Crystal, Method, Remark, Formation energy [eV/atom]
amorphous Al39Si36La25 oxide, ML-r2SCAN meta-GGA, a learned potential made the glass, -3.23